These calculated values have been blurred a little, so none is exact

At the approximate HSE06 level, a nearest-neighbor pair of a vacant Al site and substitutional B on the Al sublattice in wurtzite AlN (P63mc) (remark: B_Al–v_Al can rearrange into a lower defect) shows a depth of the 0/-1 level below the CBM of 4.09 eV.